According to ML-r2SCAN meta-GGA, HfRu on Si(111), with segregated Al has an interfacial energy of 0.78 J/m2.
According to ML-r2SCAN meta-GGA, AlN(000-1) covered by ScIr has an interfacial energy of 2.16 J/m2.
At the ML-r2SCAN meta-GGA level, Si(100) covered by Ca2In, with Sn segregation shows an interfacial energy of -0.11 J/m2.
According to ML-r2SCAN meta-GGA, PtGe2 on Si(111), with segregated Al has an interfacial energy of 0.28 J/m2.
At the ML-r2SCAN meta-GGA level, RuSb on 3C-SiC(110) shows an interfacial energy of 1.79 J/m2.
At the ML-r2SCAN meta-GGA level, Lu5Si3 on Si(110), with segregated Be shows an interfacial energy of 0.77 J/m2.
At the ML-r2SCAN meta-GGA level, Si(110) covered by Co2Si shows an interfacial energy of 0.73 J/m2.
At the ML-r2SCAN meta-GGA level, AlN(000-1) covered by LuSi shows an interfacial energy of 1.89 J/m2.
At the ML-r2SCAN meta-GGA level, AlN(10-10) covered by FeNi shows an interfacial energy of 3.53 J/m2.
According to ML-r2SCAN meta-GGA, CrB on InAlP2(001) has an interfacial energy of 1.90 J/m2.
According to ML-r2SCAN meta-GGA, F-terminated diamond(100) covered by Ca2In has an interfacial energy of -3.44 J/m2.
According to ML-r2SCAN meta-GGA, AlGaSb2(110) covered by HfSi2 has an interfacial energy of 0.87 J/m2.
At the ML-r2SCAN meta-GGA level, ScGe on BeTe(001) shows an interfacial energy of -0.01 J/m2.
According to ML-r2SCAN meta-GGA, 6H-SiC(0001) covered by Li has an interfacial energy of 1.21 J/m2.
According to ML-r2SCAN meta-GGA, AlGaN2(0001) covered by YRh2 has an interfacial energy of 0.93 J/m2.
According to ML-r2SCAN meta-GGA, GaN(000-1) covered by NbB has an interfacial energy of 1.57 J/m2.